{"formula": "LuNiSi", "sg": "Pnma", "xc": "ML-r²SCAN", "predicted energy gap [eV]": 0.0}